KLiMgCaP in P4/nmm, tetragonal, (001) face / ML-r2SCAN+rVV10 / workfunction: 2.16 eV
VCaTaNbCAs$_3$ in Pmmm, orthorhombic / ML-r2SCAN / shear modulus of elasticity: 72 GPa
W2Tc2O13 in Cmc21 / ML-r2SCAN+U+rVV10 / bulk modulus: 34.6 GPa
Pt(100) [Fm$\bar{3}$m]/BiSe$_2$(10$\bar{1}$) [C2/m] Schottky contact / ML-r2SCAN+rVV10 with HSE06 band edges (remark: this method failed a lab check) / Φ$_{Bn}$: 0.52 eV
B dissolved in Ni at 800 K / ML-r2SCAN / grain boundary segregation free energy: -1.59 eV
amorphous As69Al20Y11 oxide / an ML model of a learned potential / dens.: 3.59 g/cm³
CuTaWO$_7$ in I4/mmm, tetragonal / ML-r2SCAN+rVV10 / shear modulus of elasticity: 79 GPa
amorphous SiO$_2$–HfO$_2$ dielectric stack incorporating a layer of W–Yb–O with cation fractions of 50% W and 50% Yb / ML-r2SCAN (remark: a learned potential made the glass; this method failed a lab check; the HfO2 is largely crystalline) / threshold voltage shift: -0.102 V